Neural-network predictions for known or invented materials:

## Hf3O5(O2) [Cmc21]
ML-GW (G0W0@r²SCAN) results
estimated band gap: 5.6 eV

## Ca3Zn3Sb4 [I-43d, No. 220]
ML-HSE06+D3 results
estimated band gap: 0.7 eV

## GaSiAsO6 [P42nm]
ML-HSE results
estimated band gap: 4.2 eV

## Tl3Cs2OsO6 [P212121]
ML-HSE results
estimated band gap: 2.1 eV